Approximate values: calculated results with some random noise added.

The short answer is that the approximate HSE (-1/0) CTL above the VBM for the F–F complex (Fᵢ–Fᵢ) in fluorite calcium fluoride is about 2.0 eV.
Within approximate HSE, the (-1/+1) CTL above the VBM for a Sn atom occupying an Al lattice site in wurtzite aluminum nitride comes to 4.15 eV.
This section concerns the Mg–Ca complex (Mg_Ga–Ca_Ga) in wurtzite gallium nitride (No. 186) (remark: the host may rearrange around Ca_Ga–Mg_Ga(+1)), whose (0/+1) CTL above the VBM in approximate HSE is 0.8 eV.
Result for Si on Hf's site next to a vacancy of Hf in HfSiO4 (I41/amd) (remark: the host may rearrange around Si_Hf–v_Hf(+1)), approximate PBE0 level, (0/+1) CTL above the VBM: about 1.5 eV.
The approximate HSE functional places the (+1/+2) CTL above the VBM for the F–vacancy complex (Fᵢ–V_Ca) in fluorite calcium fluoride (remark: the host may rearrange around v_Ca–F_i(+2); the host may rearrange around v_Ca–F_i(+1)) at about 0.5 eV.
When the F–Zr complex (Fᵢ–Zr_Si) in low quartz (silica) (remark: Zr_Si–F_i can rearrange into a lower defect) is treated with approximate HSE, the (-1/0) CTL above the VBM is about 2.14 eV.
